# Properties predicted by machine learning for materials that may not exist

ML-r²SCAN+SOC run on Pt6H15Nb3O7 (P21, monoclinic) finished: conduction spin splitting = 9.6 meV
ML-r²SCAN run on LaAl3 (P63/mmc) finished: interband ε2 (0.75 eV) = 37.9
ML-r²SCAN+U and HSE06 run on Ga2In4O9 (P-3c1, trigonal) finished: birefringence = 0.034
ML-r²SCAN run on RbNiIO6 (P312) finished: electronic polarisability = 16.7 Å³ per formula unit